{"compound": "Co2Si/Si (001) interface, with segregated Au", "method": "ML-DFT-r2SCAN", "specific interface energy γi [J/m2]": 0.72}
{"compound": "orthorhombic As2 Bi6 Ce3 O20", "space_group": "#60", "method": "ML-r²SCAN, quasi-harmonic to first order", "r²SCAN orientation-averaged coefficient of linear thermal expansion at room temperature [ppm/°C]": 8.2}
{"compound": "tetragonal As2 Ge2 Sr1(001) surface", "space_group": "#139", "method": "ML-DFT-r2SCAN", "electron work function [eV]": 2.94}
{"compound": "monoclinic N14 Tm9 V6", "space_group": "#12", "method": "ML-DFT-r2SCAN", "modulus of rigidity (G) [GPa]": 143}
{"compound": "orthorhombic Co16 Fe3 Rh2 Ru1(112) surface", "space_group": "#71", "method": "ML-DFT (LDA)", "γ_surf [J/m2]": 2.78}
{"compound": "hexagonal Ge3 Sb4", "space_group": "#176", "system": "neutral germanium vacancy defect, germanium-rich environment", "method": "ML-DFT-r2SCAN", "defect formation energy [eV]": 1.02}
{"compound": "orthorhombic Al2 Mg1 Na1 O8 V2", "space_group": "#74", "method": "ML-DFT-r2SCAN", "formation energy [eV per atom]": -2.87}
{"compound": "orthorhombic Mo1 Ta1 V1(101) surface", "space_group": "#74", "method": "ML-DFT-r2SCAN", "γ_surf [J/m2]": 3.39}